Within ML-r²SCAN, ordered FeSi0.75Ge0.25Os2 (space group Fm-3m) is found to have a plasma energy of 4.2 eV.
Within ML-r²SCAN+rVV10 with HSE06 band edges, the Ba3In2O6(001) (I4/mmm)/Si2N2O(110) (Cmc2_1) heterointerface is found to have a barrier height for holes going from Ba3In2O6 to Si2N2O of 0.1 eV.
Within ML-r²SCAN, neutral V(O) in bixbyite Lu2O3 (O-rich) is found to have a formation energy of 7.1 eV.
Within ML-r²SCAN+rVV10, 1L SnS on a TiSe2 electrode is found to have a rigid work of separation of 0.4 J m-2.